Machine-learning estimates, not calculations

compound	space group	case	method	migration barrier [eV]
α-quartz germanium(IV) oxide	P3121, No. 152	hydrogen interstitial migration, charge state -1	ML-estimated r2SCAN meta-GGA	0.63